This document contains no calculations or measurements, only machine-learned estimates of what each named method would give. Some random noise has been added.

Entry for the nearest-neighbour pair of the Mo_W substitutional defect and the Se vacancy in monolayer WSe2: estimated HSE06 pair stabilization energy (energy saved by combining two neutral defects into a neutral complex) = 0.52 eV.
When B on a host lattice site at the interface of SiGe(110) with an overlayer of LaSi2 (ThSi2 type) (remark: an idealized interface) is treated with estimated r2SCAN, the interfacial dopant segregation energy is 0.0 eV.
In the estimated r2SCAN description of an interstitial Nb atom sitting between the Zr5Ge3 film and the SiGe(110) surface (remark: an idealized interface), the segregation energy (energy change on moving the dopant from inside the semiconductor to its most stable interface site) is -1.63 eV.
Note on the H_i defect attached to a dopant-vacancy complex of composition Te3V in silicon: incremental binding energy (separate cluster and interstitial minus the combined complex, all neutral) with estimated HSE06 is 2.6 eV.
With exchange and correlation described by estimated HSE06, the binding energy (separated minus paired, all defects neutral) for a substitutional Y atom and Sr at a site normally held by Ge on neighbouring sites in germanium is 2.12 eV.
Q: What is the estimated HSE06 pair stabilization energy (energy saved by combining two neutral defects into a neutral complex) for the nearest-neighbour pair of the Nb_Ga substitutional defect and the Ba_Ga substitutional defect in GaP (F-43m)? A: about 2.54 eV.
For an interface holding Cl impurities at 5.1e14 cm⁻² between Zr(0001) and Sc2O3(110) (bixbyite structure) (remark: this method failed a lab check: a work of adhesion's change between two substrates), the separation energy per unit area (after relaxation, impurity kept on the side that minimizes the energy) at the estimated r2SCAN+rVV10 level of theory is 1.1 J/m².
The short answer is that the estimated r2SCAN best-site segregation energy for one Sb atom in place of a host Ge atom at the interface of Mo3Ge on Ge(001) (remark: an idealized interface) is -1.37 eV.
Estimated HSE06 | the Ta interstitial held at a cluster of three Te substituted next to a vacancy in silicon (remark: all defects neutral) | interstitial-to-cluster binding energy | about 1.5 eV
For the interface between Au(111) and ZrO2(001) (baddeleyite structure) containing S impurities at 4.3e14 cm⁻² (remark: this method failed a lab check: a work of adhesion's change between two substrates), estimated r2SCAN+rVV10 gives the relaxed adhesion energy (work per area to split the interface, minimized over which surface keeps the impurity) as 0.41 J/m2.
For reference, the estimated r2SCAN interfacial segregation energy for In substituting for Si at the boundary between Si(001) and a film of WGe2 (remark: an idealized interface) is -1.36 eV.
System: a film of Cr(110) on tetragonal zirconia-type HfO2(101) with 5.4 atoms of H per square nanometre at the interface (remark: not checked against measurements); functional: estimated r2SCAN; relaxed adhesion energy (work per area to split the interface, minimized over which surface keeps the impurity): 1.3 J/m².
